Learned estimates of DFT results.

TiCu on AlGaN2(10-10) by ML-r2SCAN with HSE06 band edges (remark: this method failed a lab check) => E_c − E_F at the interface 1.31 eV